Estimates for ideal, clean interfaces

{"compound": "LaPd3(110) [Pm-3m]/Ni(111) [Fm-3m]", "method": "surrogate r²SCAN+rVV10", "work of separation W_sep [J/m^2]": 3.3}